Estimates, from a fitted model

# ML-estimated lattice parameter a [Å]; ML-estimated volume per atom [Å³]; ML-estimated bulk modulus [GPa]; ML-estimated Debye temperature [K]
NiSmBO$_4$ (No. 227) | 7.50 10.4 170 518
P$_{1.85}$Se$_{0.15}$Pt (No. 205) | 6.41 15.9 220 435
Fd-3m CuRh1.62Pt0.38Se4 | 10.71 19.2 100 211
Mo$_2$LiCs$_3$O$_8$ (No. 186) | 6.67 21 25 206
MoVP$_2$O$_9$ (No. 130) | 8.29 12.4 35 432
Pb$_{0.95}$Fe$_{0.03}$Nb$_{1.97}$Ti$_{0.05}$Ta$_{0.01}$O$_6$ (No. 146) | 7.33 13.4 120 357
FeSr$_2$BaS$_4$F (No. 140) | 7.66 23 53 277
EuFe$_2$As$_{1.34}$P$_{0.66}$ (No. 139) | 3.945 17.7 48 266
Mn$_{0.75}$Co$_{0.25}$Sb$_2$O$_4$ (No. 135) | 9.10 15.9 49 255
I4/mmm Dy(CuGe2)4 | 7.17 16.6 100 333
Ta$_5$Ge$_3$ (No. 193) | 7.73 16.6 210 334
Cr$_{0.99}$Mn$_{0.01}$ (No. 229) | 3.088 12.0 150 616
NdBNi$_3$ (No. 221) | 4.129 12.9 140 331
Ru$_4$TbB$_{12}$ (No. 204) | 7.01 9.3 250 665
La$_2$Mn$_{1.99}$In$_{0.01}$Se$_2$O$_3$ (No. 139) | 4.134 18.0 76 276
Im-3 Eu0.95Ru0.25Fe3.75Sb12 | 9.60 23 90 277
P4/mbm Dy2Ge2Bi | 6.46 24 74 230
Rh$_3$Tl (No. 223) | 4.327 15.4 190 228
PtCoCl$_6$ (No. 148) | 6.101 22 31 221
Fm-3m NaGa2Pt | 6.98 16.6 90 230
Tb$_4$CoGa$_{6.6}$Ge$_{5.4}$ (No. 229) | 6.61 18.9 80 302
CaSbAu$_2$ (No. 225) | 6.65 22 77 149
Mn$_{2.6}$Si$_{0.7}$Ga$_{0.3}$ (No. 139) | 6.201 12.8 120 461
MgBOs$_2$ (No. 225) | 7.09 12.6 260 364